Rough figures, taken from calculations and perturbed at random.

Next is the Zr$_{\mathrm{Al}}$–F$_{\mathrm{O}}$ complex in alpha-aluminum oxide (R$\bar{3}$c, rhombohedral), where approximate PBE0 puts the E$_{b}$ (F$_{\mathrm{O}}$[1+] + Zr$_{\mathrm{Al}}$[0] -> (F$_{\mathrm{O}}$–Zr$_{\mathrm{Al}}$)[1+], positive means attraction) at 0.09 eV.
The change in electron Schottky barrier height for Al_Si on the film side of the a-Pt$_{0.50}$Si$_{0.50}$/Si contact (sample 3, site 10, coordinated by 5 Pt), according to approximate r2SCAN (VASP, relaxed), is about 0.10 eV.
Note that the approximate r2SCAN+rVV10 W$_{sep}$ for YN (100)/Ba$_{3}$MgNb$_{2}$O$_{9}$ (11$\bar{2}$0) is 0.89 J/m^2.
Evaluating the valence-band edge of Ag$_{2}$SO$_{4}$ above that of CuAlO$_{2}$ for Fddd Ag2SO4(111) on R-3m CuAlO2(01-12) with approximate r2SCAN+rVV10 with HSE06 band edges gives -1.23 eV.
Property: upper bound on the migration barrier in the (2 0 1) plane; system: Cr interstitial migration in aluminum oxide (C2/m, monoclinic, θ-phase, charge state 0, unpaired electrons: 4); approximate DFT-r2SCAN value: 2.2 eV.
What does approximate DFT-HSE06 give for the E$_{b}$ (S$_{\mathrm{O}}$[1+] + Sn$_{\mathrm{Si}}$[0] -> (S$_{\mathrm{O}}$–Sn$_{\mathrm{Si}}$)[1+], positive means attraction) of the Sn$_{\mathrm{Si}}$–S$_{\mathrm{O}}$ complex in quartz (silicon dioxide) (P3$_{2}$21, trigonal)? 0.6 eV.
The approximate DFT-HSE06 data give the E$_{b}$ (Fermi energy at the conduction band edge, positive means attraction) for the Si$_{\mathrm{Hf}}$–Si$_{\mathrm{Hf}}$ complex in hafnon (hafnium orthosilicate) (remark: some electrons of Si_Hf–Si_Hf(-4) may be the host's own; Si_Hf–Si_Hf(-4) may not be converged) as about 0.59 eV.
The approximate DFT-r2SCAN result for the W$_{sep}$ (unrelaxed) of the Ni$_{3}$Ta/a-Al$_{2}$O$_{3}$ interface (remark: a learned potential made the glass) is 1.2 J/m^2.
Using approximate r2SCAN with HSE06 band edges, we find that the φ$_{Bn}$ for Zr$_{3}$Ir deposited on AlGaN$_{2}$ (0001) (remark: this method failed its lab check) is about 1.41 eV.
Within approximate PBE0, the (1-/1+) charge transition level above the VBM for N on O's site next to a vacancy of O in wurtzite ZnO (P63mc) comes to 2.82 eV.
In the approximate DFT-HSE06 description of F on O's site next to N on O's site in rutile SnO2 (P42/mnm), the metastable (2+/3+) charge transition level below the CBM is about 1.75 eV.
